1. a-(SiO2)0.8(B2O3)0.053(ZrO2)0.095(CaO)0.053: ML-r2SCAN (remark: a learned potential made the glass) DC dielectric constant 4.9
2. Y2ZrIr4Ge3 (space group P-4m2), (201) surface: ML-r2SCAN surface energy 1.6 J m-2